crystal; symmetry; method; me* [m₀]
Cs7Li3Au2Br8; C2/c; ML-r2SCAN+rVV10; 1.2
CaMg2O4; P-1; ML-r2SCAN+U; 1.1
NaKCdF4; Imma; ML-r2SCAN; 0.6
BaMg(SO4)2; Pmmm; ML-r2SCAN; 0.5